Predictions of a model fitted to DFT for real and hypothetical materials (not first-principles results)

Q: What does ML-HSE06 hybrid DFT give for a Pu-on-Mg antisite in rhombohedral MgPuO3 [R3c] (remark: further charges may be stable)?
A: The (0/1+) level relative to the valence band maximum is 2.78 eV.

Q: What does ML-r2SCAN+rVV10 with HSE06 band edges give for V on Zn's site in CdZn4Te4S [Imm2] (remark: further charges may be stable)?
A: The (0/1+) level relative to the valence band maximum is 0.82 eV.

Task: estimate the ML-r2SCAN+rVV10 with HSE06 band edges result for a N atom occupying a S lattice site in rhombohedral KNdS2 [R-3m] (remark: further charges may be stable; 4f levels left out).
Answer: (0/1+) level relative to the valence band maximum 0.77 eV

Task: estimate the ML-r2SCAN with HSE06 band edges result for a Tm atom occupying a Zn lattice site in orthorhombic BaZn2Ge2O7 [Cmcm] (remark: further charges may be stable; 4f levels left out).
Answer: (0/1+) level relative to the valence band maximum 4.23 eV

Task: estimate the ML-HSE06 hybrid DFT result for a Cl atom occupying an O lattice site in orthorhombic Ca2PdO4 [Pbam] (remark: further charges may be stable).
Answer: (0/1+) level relative to the valence band maximum 1.37 eV

Q: What does ML-r2SCAN with HSE06 band edges give for a Na self-interstitial in cubic Na3NbS4 [I-43m] (remark: further charges may be stable)?
A: The (0/1+) level relative to the valence band maximum is 2.33 eV.

Q: What does ML-HSE06 hybrid DFT give for a S atom occupying an As lattice site in monoclinic SrGa2As2 [P2/m] (remark: further charges may be stable)?
A: The (0/1+) level relative to the valence band maximum is 0.80 eV.

Task: estimate the ML-HSE06 hybrid DFT result for an O self-interstitial in columbite CaNb2O6 (remark: further charges may be stable).
Answer: (0/1+) level relative to the valence band maximum 1.41 eV